{"formula": "RbNpN2", "sg": "C2/m, no. 12", "xc": "ML-r2SCAN meta-GGA", "effective mass (holes) [mₑ]": 5.4}
{"formula": "Zn4Si3Sn2S12", "sg": "P21/m", "xc": "ML-r2SCAN+rVV10", "effective mass (holes) [mₑ]": 1.49}
{"formula": "Fr3CuBr5", "sg": "Ibam, no. 72", "xc": "ML-r2SCAN+rVV10", "effective mass (holes) [mₑ]": 3.3}
{"formula": "Rb3Ce3ThSe8", "sg": "R-3m", "xc": "ML-r2SCAN+rVV10", "effective mass (holes) [mₑ]": 48}